Ag2Ca2TeO6 (space group C2/m), (10-1) surface by ML-r2SCAN meta-GGA -> ionization energy 5.12 eV
MgHf$_{2}$In$_{4}$ (space group I4/mmm, No. 139) by ML-r2SCAN meta-GGA -> predicted band gap 0.00 eV
stack of two GaRuTe$_{4}$ monolayers by ML-r2SCAN+rVV10 (remark: this method failed a lab check) -> work of separation 0.476 J/m²
SrMoS$_{2}$O (space group Cmcm, No. 63) by ML-r2SCAN+U -> shear modulus 41.0 GPa
Pd2Rh5AlB2 (space group P4/mbm), (110) surface by ML-r2SCAN meta-GGA -> surface energy 2.08 J/m2
amorphous Si$_{0.57}$Al$_{0.27}$Sc$_{0.16}$O$_{1.21}$N$_{0.38}$ by an ML model of a learned potential -> density 2.81 g/cm³
ZnGeAsP (space group Cc, No. 9), (031) slab, from the bulk band edges by ML-HSE06 hybrid DFT -> ionization energy 5.36 eV
N-terminated diamond (110) covered by V$_{2}$H by ML-r2SCAN with HSE06 band edges (remark: this method failed a lab check) -> electron barrier 2.61 eV
Zn$_{6}$N$_{5}$ (space group C2/m, No. 12) by ML-r2SCAN meta-GGA -> predicted band gap 0.00 eV
Mg5Cu2Si7Ir6 (space group C2/m) by ML-r2SCAN meta-GGA -> plasma frequency 3.46 eV
Ti$_{16}$Co$_{13}$ (space group I-43m, No. 217), titanium–cobalt anti-site defect pair, charge: 0 by ML-r2SCAN meta-GGA -> energy to exchange two nearby atoms 1.05 eV
CsAg$_{3}$Bi$_{3}$ (space group P6$_{3}$/m, No. 176), (21-30) slab by ML-r2SCAN+rVV10 -> surface energy 0.41 J/m2